Task: estimate the ML-DFT-r2SCAN result for MgCdSnRhF12 in P-1.
Answer: effective hole mass 20.4 m_0

Q: What does ML-DFT-r2SCAN give for SrLaAuY in F-43m?
A: The intraband plasma frequency is 2.82 eV.

Q: What does ML-r2SCAN+rVV10 with HSE06 band edges give for TaSi2(10-10) (P6_422)/LaRhO3(001) (Pnma), lattice match 3 (remark: this method failed a lab check)?
A: The ΦBn is 0.79 eV.

Task: estimate the ML-DFT-r2SCAN result for crystalline W3ScN4 on amorphous HfSiO4 (remark: a learned potential made the glass; this method failed a lab check).
Answer: effective gate work function φm,eff 4.57 eV

Q: What does ML-DFT-HSE06 give for calcium on the platinum site (Ca_Pt) in CaPtP2O7 in Imma (remark: further charges may be stable)?
A: The donor level (+1/0) above Ev is 0.07 eV.

Task: estimate the ML-r2SCAN+rVV10 result for Sr7PbS8 in P4/mmm.
Answer: incompressibility 55 GPa

Task: estimate the ML-DFT-r2SCAN result for Y2NpN4(010) surface in Pbam (from the bulk band edges).
Answer: ionization potential 3.45 eV

Q: What does ML-DFT-r2SCAN give for Ti6Zn6Ir5Pd5Rh2 in I-4m2?
A: The estimated Eg is 0.00 eV.

Task: estimate the ML-DFT-HSE06 result for Zn16Si7CO40 in Cm.
Answer: electronic part of the relative permittivity (εel) 2.64

Q: What does ML-DFT-r2SCAN give for MnGe2F6 in C2/c?
A: The formation energy from the elements is -2.40 eV per atom.

Task: estimate the ML-DFT-HSE06 result for NiY5 in Fmmm.
Answer: estimated Eg 0.00 eV

Task: estimate the ML-r2SCAN+rVV10 with HSE06 band edges result for Pr on Ba's site in Ba5Se4S in Immm (remark: further charges may be stable; 4f levels left out).
Answer: donor level (+1/0) above Ev 2.80 eV